These calculated values have been blurred a little, so none is exact.

For an AlGaSb (Al content 6.25%)/InAlAs (In content 87.5%) heterostructure, strained to In0.875Al0.125As (001), the conduction band offset (second layer relative to the first layer) expected from approximate HSE06 with spin–orbit coupling is -0.79 eV.
Next is a pair made of a native gallium interstitial and carbon substituting for nitrogen in GaN (gallium mononitride), where approximate HSE06 hybrid DFT puts the binding energy E_b (energy released on pairing) for Fermi energy at the conduction band edge at 1.31 eV.
At the approximate r2SCAN+rVV10 with HSE06 band edges level, the conduction band offset (film relative to the substrate) for Pnma YAlO3(001) on Pnma GeSe(001) is about 3.4 eV.
[approximate HSE06 hybrid DFT] The binding energy E_b (energy released on pairing) for neutral pair from neutral constituents for a pair made of tantalum substituting for zirconium and silicon substituting for zirconium in monoclinic zirconium(IV) oxide is 0.1 eV.
Density functional theory with approximate HSE06 hybrid DFT puts the binding energy E_b (energy released on pairing) for neutral pair from neutral constituents for F on O's site next to interstitial H in monoclinic ZrO2 (P21/c) at about 2.81 eV.
In the approximate r2SCAN with HSE06 band edges description of LaGe on F-terminated diamond(001) (remark: this method failed its lab check), the φ_Bp is about 5.2 eV.
